Surrogate-model predictions

the Cu₃Ge(001)/TeO₂(101) interface was studied in ML-predicted r2SCAN+rVV10 (remark: this method failed a lab check: work of separation), where its interfacial work of separation equals 0.9 J/m2.
Within ML-predicted r2SCAN+rVV10, the LaSe(100)/TaBO₄(110) interface (remark: this method failed a lab check: work of separation) is found to have an interfacial work of separation of 1.2 J/m2.
the SrZnO₂(101)/BaH₂(001) interface was studied in ML-predicted r2SCAN+rVV10, where its interfacial work of separation equals 1.1 J/m2.
the HfMo₂(110)/HfB₁₂(110) interface was studied in ML-predicted r2SCAN+rVV10, where its interfacial work of separation equals 6.7 J/m2.